Estimates, from a fitted model

# ML-estimated thermal conductivity [W/(cm K)]; ML-estimated Young's modulus E [GPa]; ML-estimated bulk modulus B [gigapascals]
B0.9Bi0.1Si2HO6 (space group P-1): 0.0329 97 52
LaMnTeO: 0.0306 81 61
KBrCl2: 0.0070 13.3 11
Rb4HgAs2: 0.0089 17.5 16
Ge2H6C2S3: 0.0226 14.6 10
ErRbTe2: 0.0159 45.4 30
V5Ni4N4 (space group No. 87): 0.098 309 250
Bi4Pb9Se15: 0.0089 59 51
Er5Si1.7Ge2.3: 0.058 133 90
Rb3YbSi2O7: 0.0266 95 71
Na4SnSb6 (space group No. 147): 0.0086 27.8 23
Ce3P4: 0.0207 112 80
Sc3Al5O12: 0.108 296 200
Ta2SiS2 (space group No. 166): 0.125 115 73
Cs2RbEuCl6: 0.0092 19.3 16
YHIn: 0.212 109 75